All values below are estimates from a machine-learned model of what the named method would give, not calculations or measurements. Some random noise has been added.

In the estimated r²SCAN description of RuAl(110) on Sr-terminated SrZrO₃(101) with F impurities at 4.5e14 cm⁻² between them (remark: not checked against measurements), the impurity-modified work of separation is 0.7 J/m2.
Next is the B_i–Ru_Ge center in α-quartz GeO2 (P3121, No. 152), where estimated HSE06 puts the binding energy (positive if they attract) (between neutral defects) at 4.9 eV.
For the Cl-Hf pair (Cl_N–Hf_Ga) in wurtzite GaN (P6_3mc, hexagonal), estimated HSE06 gives the binding energy of the complex (neutral defects, positive means attraction) as 0.6 eV.
Within the estimated HSE06 approximation, the Eb for neutral defects (energy cost of separating the pair) for a pair made of interstitial Pd and interstitial Hf in zinc blende ZnS takes the value 1.0 eV.
Estimated relaxed separation energy per unit area for a layer of Sr(001) on a substrate of Ti-terminated Ti₅Si₃(0001) with 7.7e14 F atoms per square centimetre sandwiched between them (remark: this method has passed no lab check, and failed one on pairs that react) (estimated r2SCAN+rVV10): 1.6 J/m2.
In the estimated r²SCAN description of the Bi(0001)/CoSi₂(111) interface after the addition of a sheet density of 5.7e14 B atoms per cm² (remark: not checked against measurements), the film-substrate work of separation (including relaxation, with the impurity remaining on the surface where it is more stable) is about 0.5 J/m2.
Within the estimated r²SCAN approximation, the interfacial segregation energy (energy at the preferred interface site, taking the semiconductor interior as zero) for one Te atom in place of a host Si atom at the junction of RhSi and Si(001) (remark: an idealized interface) takes the value about -1.8 eV.
Based on estimated HSE06, the pair binding energy (neutral defects, positive if bound) for an oxygen divacancy (VO–VO) in anatase (titania) is estimated at -1.4 eV.
Method: estimated HSE06; property: binding energy (positive if they attract) (between neutral defects); structure: interstitial C next to interstitial Ru in diamond cubic Si (Fd-3m); value: 1.4 eV.
The predicted pairing energy (neutral pair from neutral constituents, energy released on pairing) for the selenium-chlorine pair (Se_{N}–Cl_{N}) in AlN, using estimated HSE06, is -0.2 eV.
System: the Au_i defect at the interface that Si(110) forms with PdSn₃ (remark: an idealized interface); functional: estimated r²SCAN; segregation energy: -2.7 eV.
The value we adopt for the estimated r2SCAN+rVV10 relaxed work of separation (cost per unit area of detaching the film, with the impurity on the more favourable face) of Zn(0001)/AlF₃(112̄0) with 12.3 H atoms per square nanometre between film and substrate (remark: this method failed a lab check: a work of adhesion's change between two substrates) is about 0.4 J/m2.
This section concerns the Fe_i defect bound to the Al2V complex in diamond-cubic Ge, whose trap binding energy (last interstitial only, all species neutral, positive if trapped) in estimated HSE06 is 2.5 eV.
Entry for a complex of an antimony substitutional on zirconium and an interstitial hydrogen atom (Sb_{Zr}–Hᵢ) in monoclinic zirconium(IV) oxide: estimated HSE06 binding energy (positive if they attract) (between neutral defects) = 1.1 eV.
Note on Bi occupying one Si site at the boundary between Si(001) and a film of Eu (remark: an idealized interface): interfacial dopant segregation energy with estimated r²SCAN is -1.6 eV.
What does estimated HSE06 give for the pairwise binding energy of Au substituting for Mo and one Au atom in place of a host Mo atom in adjacent positions in the monolayer MoSe₂ lattice (remark: all defects neutral)? 1.4 eV.
Turning to P on Zn's site next to interstitial Na in wurtzite ZnO (P63mc), the estimated HSE06 E_bind (positive means attraction) for neutral defects amounts to 1.01 eV.
